## a-La2O3–MgO–HfO2 (40.8 mol% La2O3, 49.3 mol% MgO, 9.9 mol% HfO2)
ML-r2SCAN+rVV10 results
remark: a learned potential made the glass
density ρ: 5.77 g/cm³

## Cd2Ti3O8 [#186]
ML-r2SCAN meta-GGA results
m_e*: 2.56 m_0

## Cd8OS7 [F-43m]
ML-HSE06 hybrid DFT results
predicted band-gap energy: 1.57 eV

## VGe2/SiGe(110)
ML-r2SCAN with HSE06 band edges results
remark: this method failed a lab check
electron barrier height: 0.72 eV

## AlAs1−xPx (x = 0.0625)/InAs1−xPx (x = 0.75) heterojunction, pseudomorphic on In0.6875Ga0.3125As(001)
ML-HSE06+SOC results
remark: this method failed a lab check
CBM of InAs0.25P0.75 relative to AlAs0.9375P0.0625: -0.42 eV

## Mg2PdSn [#194]
ML-r2SCAN meta-GGA results
B_0: 77 GPa

## Al2SiO5 [F-43m], (100) surface, from the bulk band edges
ML-r2SCAN meta-GGA results
ionisation energy: 8.15 eV

## GdY [#221], (210) face
ML-r2SCAN meta-GGA results
surface formation energy: 1.06 J m-2